Estimated by a model fitted to DFT

ML-r2SCAN+rVV10 run on In(101) on top of Al2SiO5(001) (remark: this method failed a lab check: a work of adhesion's change between two substrates) finished: work of separation W_sep = 0.8 J/m2
ML-r2SCAN+rVV10 run on I41md TaAs(103) on I-42d CuGaSe2(110) (remark: this method failed a lab check: work of separation) finished: work of separation W_sep = 0.6 J/m2